Machine-learning estimates, not calculations

FeCo(110) [Pm-3m] grown on Sr2Nb5O9(001) [P4/mmm] by estimated r2SCAN+rVV10 -> ideal work of separation 2.13 J m-2
TiAl(110) [P4/mmm] grown on BN(110) [F-43m] by estimated r2SCAN+rVV10 (remark: this method failed a lab check: work of separation) -> ideal work of separation 1.99 J m-2